Surrogate-model predictions

## low quartz (SiO2), F–O defect pair (F_i–O_i)
surrogate DFT-HSE06 results
E_bind for Fermi level in the middle of the gap (energy released on pairing): 0.91 eV

## HfZrO4 (No. 7), La–P defect pair (La_Hf–P_O), long-range-ordered alloy
ML-DFT-HSE06 results
E_bind for La_Hf[1-] + P_O[3+] → (La_Hf–P_O)[2+] (energy released on pairing): 0.92 eV